Learned estimates of DFT results (not simulated directly):

With ML-r2SCAN, we obtain for K5HfO4(OH) (C2/m) (remark: without LO-TO splitting) a highest zone-center phonon of 3042 cm-1.
With ML-r2SCAN, we obtain for NaAl(PO4)(OH) (P-1, #2) (remark: without LO-TO splitting) a highest zone-center phonon of 3438 cm-1.
Calculations on Ag2Ti2O6 (P63mc, #186) with ML-r2SCAN (remark: without LO-TO splitting) yield a highest zone-center phonon of 715 cm-1.
With ML-r2SCAN, we obtain for BaTiRh2 (P1, #1) (remark: without LO-TO splitting) a highest zone-center phonon of 285 cm-1.
With ML-r2SCAN, we obtain for AuSbS2 (P21/c, #14) (remark: without LO-TO splitting) a highest zone-center phonon of 349 cm-1.
Calculations on BiCo2F9 (C2, #5) with ML-r²SCAN+U (remark: without LO-TO splitting) yield a highest zone-center phonon of 603 cm-1.
Calculations on CaSb2O4 (Pbcm, #57) with ML-r2SCAN (remark: without LO-TO splitting) yield a highest zone-center phonon of 742 cm-1.
With ML-r²SCAN+U, we obtain for K2SiF4 (I4/mmm, #139) (remark: without LO-TO splitting) a highest zone-center phonon of 530 cm-1.
With ML-r2SCAN, we obtain for Ca3AgHClF3 (Imm2) (remark: without LO-TO splitting) a highest zone-center phonon of 925 cm-1.
With ML-r²SCAN+rVV10, we obtain for Sc5TeO (Cmcm) (remark: without LO-TO splitting) a highest zone-center phonon of 411 cm-1.
Calculations on AgCuGd2O4 (P-6m2, #187) with ML-r2SCAN (remark: without LO-TO splitting) yield a highest zone-center phonon of 683 cm-1.
Calculations on Na2CBr (Immm) with ML-r2SCAN (remark: without LO-TO splitting) yield a highest zone-center phonon of 1460 cm-1.
With ML-r2SCAN, we obtain for Sr2GdNbO6 (I4/m) (remark: without LO-TO splitting) a highest zone-center phonon of 787 cm-1.
With ML-r²SCANh, we obtain for K3TaNb2(BO3)6 (P-1, #2) (remark: without LO-TO splitting) a highest zone-center phonon of 1443 cm-1.
Calculations on ZnMnScS4 (Imma, #74) with ML-r2SCAN (remark: without LO-TO splitting) yield a highest zone-center phonon of 371 cm-1.
Calculations on HfFeSi3 (Pnma) with ML-r2SCAN (remark: without LO-TO splitting) yield a highest zone-center phonon of 458 cm-1.
With ML-r2SCAN, we obtain for CaSc2F8 (Fmm2) (remark: without LO-TO splitting) a highest zone-center phonon of 562 cm-1.
With ML-r²SCAN+U, we obtain for Ba6Ge5O15 (C2, #5) (remark: without LO-TO splitting) a highest zone-center phonon of 824 cm-1.
Calculations on NaScIn3FeF10 (I4/mcm, #140) with ML-r2SCAN (remark: without LO-TO splitting) yield a highest zone-center phonon of 511 cm-1.
Calculations on RbNa5Hg4Te2I10 (Cmc21, #36) with ML-r²SCAN+rVV10 (remark: without LO-TO splitting) yield a highest zone-center phonon of 203 cm-1.
With ML-r2SCAN, we obtain for Bi4MgO8 (P-1, #2) (remark: without LO-TO splitting) a highest zone-center phonon of 579 cm-1.
With ML-r²SCAN+rVV10, we obtain for Re3Cu3As4 (R-3) (remark: without LO-TO splitting) a highest zone-center phonon of 295 cm-1.
Calculations on Ba3NiSnS6 (R-3c, #167) with ML-r²SCAN+rVV10 (remark: without LO-TO splitting) yield a highest zone-center phonon of 317 cm-1.
Calculations on MgZnGeO3 (P-1) with ML-r2SCAN (remark: without LO-TO splitting) yield a highest zone-center phonon of 715 cm-1.
Calculations on C8H9BrN2O (P21) with ML-r²SCANh (remark: without LO-TO splitting) yield a highest zone-center phonon of 3287 cm-1.
Calculations on K9Ce3U6SiGeS22 (Cm, #8) with ML-r²SCAN+rVV10 (remark: without LO-TO splitting) yield a highest zone-center phonon of 351 cm-1.
With ML-r2SCAN, we obtain for SrCl2·H2S (Pnma, #62) (remark: without LO-TO splitting) a highest zone-center phonon of 2837 cm-1.
Calculations on Si(BO3)F (R3, #146) with ML-r2SCAN (remark: without LO-TO splitting) yield a highest zone-center phonon of 1355 cm-1.
Calculations on sodium scandium diphosphate (NaScP2O7) (P21, #4) with ML-r2SCAN (remark: without LO-TO splitting) yield a highest zone-center phonon of 1224 cm-1.
With ML-r2SCAN, we obtain for Na6CeO5 (I4mm, #107) (remark: without LO-TO splitting) a highest zone-center phonon of 540 cm-1.
Calculations on SmTiV7I3O21 (I-4m2, #119) with ML-r2SCAN (remark: without LO-TO splitting) yield a highest zone-center phonon of 984 cm-1.
Calculations on Cu2TiO3 (Cmc21, #36) with ML-r2SCAN (remark: without LO-TO splitting) yield a highest zone-center phonon of 793 cm-1.